Rough figures, taken from calculations and perturbed at random.

Approximate r2SCAN meta-GGA migration barrier (within the (0 0 1) plane) for migration of the helium interstitial in SnO (tin(II) oxide) (No. 129, tetragonal, q=0): 0.54 eV.
Within the approximate r2SCAN meta-GGA approximation, the migration barrier (in all three dimensions) for migration of the vanadium interstitial in LiTaO3 (lithium metatantalate) (No. 161, rhombohedral, q=+5) (remark: The lowest form's or the saddle's largest moves, in the smaller cell and then in HSE06, add up to over 0.8 Å, so HSE06's value is less sure) takes the value 3.09 eV.
Note on Ru migration by the interstitial mechanism in TiO2 (P42/mnm, rutile, charge +2) (remark: The test that the top is a first-order saddle didn't settle): migration barrier (along [0 0 1]) with approximate r2SCAN meta-GGA is about 3.48 eV.
In this work, the migration barrier (in all three dimensions) for S migration by the vacancy mechanism in GaP (F-43m, zinc-blende, on P's site, paired with a vacancy of P, charge -2) at the approximate HSE06 hybrid DFT level is about 2.9 eV.
According to approximate HSE06 hybrid DFT, the migration barrier (along [0 0 1]) for migration of the iron interstitial in Si3N4 (trisilicon tetranitride) (No. 176, β-phase, q=+1, unpaired electrons: 3) equals 0.40 eV.
If you need the migration barrier (along [0 1 0]) for migration of the beryllium interstitial in InGaZnO4 (indium gallium zinc oxide) (No. 10, ordered crystalline, q=+2), approximate r2SCAN meta-GGA gives about 1.68 eV.
In the case of diffusion of the C_O-v_O complex in HfO2 (hafnium(IV) oxide) (No. 29, polar orthorhombic, q=0), the migration barrier (along [0 0 1]) from approximate HSE06 hybrid DFT is 1.40 eV.
The approximate HSE06 hybrid DFT prediction for the migration barrier (within the (0 0 1) plane) of migration of the indium interstitial in LiTaO3 (lithium metatantalate) (No. 161, rhombohedral, q=+3) is about 3.28 eV.
The migration barrier (in all three dimensions) that approximate r2SCAN meta-GGA assigns to diffusion of the Hf_In-v_In complex in InP (indium monophosphide) (q=-2) is about 2.03 eV.
Approximate HSE06 hybrid DFT puts the migration barrier (in all three dimensions) for As migration by the vacancy mechanism in SiC (F-43m, 3C, on Si's site, paired with a vacancy of Si, charge +1) (remark: In r2SCAN the search met a form with two or more host atoms on other elements' sites, 2.7 eV under the path's top; The program warned of excitonic_instability at the lowest form or on the highest hop, so an electronic state may not be the lowest; At the highest saddle the closed shell isn't the lowest electronic state; If the spin changes on the way, to 2 unpaired electrons, the barrier in r2SCAN could be as low as 5.59 eV; If the spin changes on the way, to 2 unpaired electrons, the barrier in HSE06 could be as low as 6.25 eV) at about 6.46 eV.
In the approximate r2SCAN meta-GGA description of migration of the gold interstitial in Sc2O3 (scandium sesquioxide) (No. 206, bixbyite, q=+1), the migration barrier (in all three dimensions) is about 1.06 eV.
The approximate r2SCAN meta-GGA result for the migration barrier (in all three dimensions) of N migration by the interstitial mechanism in SiC (F-43m, 3C, charge 0, unpaired electrons: 1) is 2.02 eV.
